Compound & Space group & Theory & Result \\
\hline
tetragonal Cr2MnCo5 & I4/mmm, No. 139 & ML-r2SCAN meta-GGA & minimum plasma energy ħω_p 2.90 eV \\
Mn3Al & I4/mmm & ML-r2SCAN meta-GGA & imaginary part of the interband dielectric function at 0.5 eV 39.1 \\
HfRuGe & Pnma & ML-r2SCAN meta-GGA & hyperbolic window width 0.000 eV \\
monoclinic SrMgZnCuO4 & C2/m, No. 12 & ML-HSE06 hybrid DFT & electronic polarizability volume 11.1 Å³ per formula unit \\